All results below come from a machine-learned surrogate that estimates what the named method would give; none is a calculation or measurement. Some random noise has been added.

The estimated r²SCAN+rVV10 functional places the relaxed separation energy per unit area for an overlayer of calcium(111) on scandium diboride (10-11) with Al at a coverage of 1.67 ML at the buried interface (remark: this method has passed no lab check, and failed one on pairs that react) at about 1.4 J/m².
Based on estimated DFT-HSE06, the binding energy (neutral pair relative to its separate neutral parts, positive if bound) for the nearest-neighbour pair of a vacancy on the Se sublattice and an adsorbed Fe atom in tungsten diselenide monolayer is estimated at about 2.2 eV.
Q: What is the estimated DFT-HSE06 total binding energy for the BiC3V cluster in Ge (germanium) (remark: all defects neutral)? A: about 2.78 eV.
In the case of H at an interstitial site held at the vacancy-centred B3V cluster in Si, the trapping energy (energy released when the neutral cluster binds one more neutral interstitial) from estimated DFT-HSE06 is 2.70 eV.
The predicted pair binding energy (neutral defects, isolated defects minus complex) for a vacancy of Si next to S on Si's site in zinc-blende SiGe (F-43m, an ordered alloy), using estimated DFT-HSE06, is about 2.3 eV.
As for the tungsten(110)/titanium carbide (001) stack with C at a dose of 7.1e14 cm^-2 between the layers (remark: not checked against measurements), the relaxed work of separation with estimated DFT-r2SCAN comes out at 3.0 J/m².
Based on estimated DFT-HSE06, the Eb (positive = bound) for neutral defects for a sodium interstitial defect adjacent to a vanadium interstitial defect in Si is estimated at 1.13 eV.
Within estimated DFT-HSE06, the binding energy of the complex (neutral pair from neutral constituents, positive if bound) for a pair made of germanium-site boron and germanium-site cobalt in zinc-blende SiGe (ordered alloy phase) comes to 0.2 eV.
At the estimated DFT-HSE06 level, the binding energy (positive if they attract) (between neutral defects) for the In$_{\mathrm{Zr}}$-Al$_{\mathrm{Zr}}$ associate in zircon-type ZrSiO$_{4}$ is about 0.5 eV.
The estimated DFT-r2SCAN functional places the work of separation after relaxation for Pt<sub>3</sub>Sn(111) on indium tantalate (010) with Cl at a dose of 5.4e14 cm^-2 where the two meet (remark: not checked against measurements) at 0.2 J/m².
We report the estimated r²SCAN+rVV10 relaxed separation work (lower of the values for leaving the impurity on the film or on the substrate) for zinc fluoride (110) coated with gold(001), with 1.9 atoms/nm² of H at the boundary (remark: this method failed a lab check: a work of adhesion's change between two substrates) as 0.5 J/m².
Estimated r²SCAN+rVV10 relaxed separation work (lower of the values for leaving the impurity on the film or on the substrate) for tin(100) bonded to tin dioxide (101) with 6.4e14 Cr atoms per square centimetre in between (remark: this method failed a lab check: a work of adhesion's change between two substrates): about 1.0 J/m².
With estimated DFT-r2SCAN, the solute segregation energy (energy with the dopant at its preferred interface site less that with it in the semiconductor) for F at an interstitial site where vanadium digermanide (CrSi2 type) meets silicon(001) (remark: an idealized interface) is -1.38 eV.
